Rough figures, taken from calculations and perturbed at random

Calculations on La substituting for Hf paired with Si substituting for Hf (LaHf–SiHf) in polar orthorhombic HfO₂ in Pca2₁ with approximate HSE06 (remark: some electrons of La_Hf–Si_Hf(-3) may be the host's own) yield a pair binding energy (n-type limit, E_F = E_c, energy released on pairing) of 0.24 eV.
With approximate HSE06, we obtain for C substituting for N paired with a Ga-site vacancy (CN–VGa) in hexagonal GaN (remark: C_N–v_Ga(0) can rearrange into a lower defect; C_N–v_Ga can rearrange into a lower defect) a pair binding energy ((C_N-V_Ga)[0] formed from C_N[0] + V_Ga[0], energy released on pairing) of 3.19 eV.
Calculations on Hf migration by the interstitial mechanism in ZrO2 in P21/c (monoclinic, charge +4) with approximate HSE06 yield a migration energy along [1 0 0] of 2.23 eV.
Calculations on Zn substituting for Al paired with Zr substituting for Al (ZnAl–ZrAl) in alpha-Al₂O₃ in R-3c with approximate HSE06 (remark: Zn_Al–Zr_Al(-3) has rearranged away from the named sites; some electrons of Zn_Al–Zr_Al(-3) may be the host's own) yield a pair binding energy ((Zn_Al-Zr_Al)[3-] formed from Zn_Al[-] + Zr_Al[-] + e⁻, energy released on pairing) of -0.19 eV.
With approximate HSE06, we obtain for Au on Si's site next to Bi on Si's site in diamond cubic Si in Fd-3m a (+/0) thermodynamic transition level above the valence band edge of 0.73 eV.
With approximate HSE06, we obtain for F substituting for O paired with Ti substituting for Ga (FO–TiGa) in beta-Ga₂O₃ in C2/m a pair binding energy ((F_O-Ti_Ga)[+] formed from F_O[+] + Ti_Ga[0], energy released on pairing) of -0.19 eV.
With approximate HSE06, we obtain for diffusion of interstitial Ar in 3C-SiC in F-43m (q=0) a 3D migration barrier of 1.89 eV.
With approximate HSE06, we obtain for O on N's site next to P on Si's site in beta-Si3N4 in P63/m (remark: the host may rearrange around O_N(-1)) a pair binding energy ((O_N-P_Si)[0] formed from O_N[-] + P_Si[+], energy released on pairing) of 2.68 eV.
With approximate HSE06, we obtain for Al substituting for Zr paired with an O-site vacancy (AlZr–VO) in monoclinic HfZrO₄ in Pc (long-range-ordered alloy) a (2+/+) thermodynamic transition level below the conduction band edge of 4.59 eV.